Calculated results with some random noise added

diamond-cubic Si, Li_i diffusion, singly positive / approximate HSE06 hybrid DFT / migration barrier (in all three dimensions): 0.91 eV
bixbyite In2O3 (Ia-3), F on O's site next to Zn on In's site / approximate HSE06 hybrid DFT / binding energy (positive if they attract) (F_O(+1) + Zn_In(-1) → F_O–Zn_In(0)): 0.6 eV
monoclinic HfO2, Au_i diffusion, singly negative / approximate r2SCAN meta-GGA (remark: The r2SCAN search in 96 sites also met a path whose top is at only about 1.6 eV) / migration barrier (within the (1 0 0) plane): 2.31 eV
monoclinic ZrO2, (Cl_O–O_i) defect complex / approximate HSE06 hybrid DFT (remark: Cl_O–O_i(0) has rearranged away from the named sites) / binding energy (positive if they attract) (between neutral defects): 3.16 eV
4H-SiC (P63mc), As on Si's site next to a vacancy of Si / approximate HSE06 hybrid DFT (remark: As_Si–v_Si(0) can rearrange into a lower defect; As_Si–v_Si can rearrange into a lower defect) / transition level above valence band (0/-1): 1.58 eV
rutile TiO2, Au_i diffusion, triply positive / approximate r2SCAN meta-GGA (remark: The test that the top is a first-order saddle didn't settle) / migration barrier (along [0 0 1]): 0.55 eV
wurtzite ZnO (P63mc), (Cl_O–Na_Zn) defect complex / approximate HSE06 hybrid DFT (remark: a level of Na_Zn may be missing) / binding energy (positive if they attract) (Cl_O(+1) + Na_Zn(-1) → Cl_O–Na_Zn(0)): 0.3 eV
ZB GaAs, (N_As–Vac_As) defect complex / approximate HSE06 hybrid DFT (remark: N_As–v_As can rearrange into a lower defect; v_As can rearrange into a lower defect) / binding energy (positive if they attract) (N_As(0) + v_As(+3) → N_As–v_As(+3)): 0.33 eV
α-Al2O3, (C_O–Ge_Al) defect complex / approximate HSE06 hybrid DFT / binding energy (positive if they attract) (Fermi level at mid-gap): 1.72 eV
fcc Cu, Vac_Cu-mediated Zr_Cu diffusion / approximate r2SCAN meta-GGA / migration barrier (in all three dimensions): 0.59 eV
hexagonal BN, (C_B–C_N) defect complex / approximate HSE06 hybrid DFT / binding energy (positive if they attract) (C_B(+1) + C_N(0) → C_B–C_N(+1)): 0.83 eV
Ga2O3 (C2/m), Pt migration by the interstitial mechanism, β-phase, charge +2 / approximate r2SCAN meta-GGA / migration barrier (along [0 1 0]): 1.65 eV
wurtzite GaN, F_i diffusion, singly negative / approximate HSE06 hybrid DFT / migration barrier (along [0 0 1]): 2.22 eV
zinc blende InP (F-43m), (Si_In–Vac_In) defect complex / approximate HSE06 hybrid DFT (remark: Si_In–v_In(+1) can rearrange into a lower defect; the host may rearrange around Si_In–v_In(+1); Si_In–v_In can rearrange into a lower defect; v_In(0) can rearrange into a lower defect; the host may rearrange around v_In(0); v_In can rearrange into a lower defect) / binding energy (positive if they attract) (Si_In(+1) + v_In(0) → Si_In–v_In(+1)): 0.23 eV
2H-WSe2 (P63/mmc), (Re_W–Vac_Se) defect complex / approximate HSE06 hybrid DFT (remark: the donor level of Re_W is probably too deep) / binding energy (positive if they attract) (between neutral defects): 0.96 eV
zinc blende GaP (F-43m), (Zn_Ga–Vac_P) defect complex / approximate HSE06 hybrid DFT / transition level above valence band (-1/-2): 1.48 eV
InGaZnO4 (indium gallium zinc oxide) (P2/m), (Mg_Zn–Vac_O) defect complex, ordered alloy structure / approximate HSE06 hybrid DFT / transition level below conduction band (+2/0): 0.34 eV
wurtzite AlN (P63mc), (C_N–H_i) defect complex / approximate HSE06 hybrid DFT (remark: C_N–H_i(+4) may not be converged) / transition level above valence band (+4/+1): 0.52 eV
CuAu-I ordered InGaAs2 (P-4m2), Be on Ga's site next to Te on As's site, an ordered alloy / approximate HSE06 hybrid DFT / binding energy (positive if they attract) (Be_Ga(-1) + Te_As(+1) → Be_Ga–Te_As(0)): 0.86 eV
HfSiO4 (I41/amd), P on Si's site next to a vacancy of O / approximate HSE06 hybrid DFT / binding energy (positive if they attract) (P_Si(+1) + v_O(+2) → P_Si–v_O(+3)): -0.69 eV
ordered ferroelectric Hf0.5Zr0.5O2, Ga_i diffusion, triply positive / approximate r2SCAN meta-GGA / migration barrier (along [1 0 0]): 2.37 eV
rutile SnO2, (Ga_Sn–Ta_Sn) defect complex / approximate HSE06 hybrid DFT / transition level above valence band (+1/0): 0.12 eV
Ta (Im-3m), Cu migration by the vacancy mechanism, bcc, on Ta's site, paired with a vacancy of Ta / approximate r2SCAN meta-GGA / migration barrier (in all three dimensions): 1.36 eV
N2 O1 Si2 (Cmc21), (Vac_N–Vac_Si) defect complex / approximate HSE06 hybrid DFT (remark: v_N–v_Si(-1) can rearrange into a lower defect; v_N–v_Si(-2) can rearrange into a lower defect; v_N–v_Si can rearrange into a lower defect) / transition level above valence band (-1/-2): 3.24 eV
beta-Si3N4 (P63/m), (Hf_Si–Hf_Si) defect complex / approximate HSE06 hybrid DFT / binding energy (positive if they attract) (Hf_Si(0) + Hf_Si(0) → Hf_Si–Hf_Si(0)): 0.4 eV
zinc blende AlAs (F-43m), (Te_As–Vac_Al) defect complex / approximate HSE06 hybrid DFT / transition level above valence band (0/-1): 0.91 eV
ZnTe (F-43m), vacancy of Zn next to a vacancy of Zn / approximate HSE06 hybrid DFT (remark: the host may rearrange around v_Zn–v_Zn(0); v_Zn–v_Zn can rearrange into a lower defect) / transition level above valence band (0/-2): 1.04 eV
cubic Sc2O3, (Si_Sc–Si_Sc) defect complex / approximate HSE06 hybrid DFT / binding energy (positive if they attract) (Si_Sc(-1) + Si_Sc(-1) → Si_Sc–Si_Sc(-2)): 0.57 eV
hexagonal La2O3 (P-3m1), N on O's site next to a vacancy of La / approximate HSE06 hybrid DFT / transition level below conduction band (-3/-4): 1.65 eV
bulk 2H-WS2, Zn_i diffusion, doubly positive / approximate HSE06 hybrid DFT / migration barrier (within the (0 0 1) plane): 0.28 eV
zinc blende CdTe, Li_i diffusion, singly positive / approximate r2SCAN meta-GGA / migration barrier (in all three dimensions): 0.29 eV
rutile GeO2 (P42/mnm), Ga on Ge's site next to a vacancy of O / approximate HSE06 hybrid DFT / binding energy (positive if they attract) (Fermi level at mid-gap): 1.08 eV